Crystal; Space group; Functional; Largest sphere-integrated spin magnetic moment [μB]
LiNi2Be; #225; ML-r2SCAN; 0.22
Zr3Mn6GeC; #44; ML-r2SCAN; 3.12
C3H3MnNaO6; #198; ML-r²SCAN+U+rVV10; 4.30
Ca4Ti3MoO12; #12; ML-r²SCAN+U; 1.04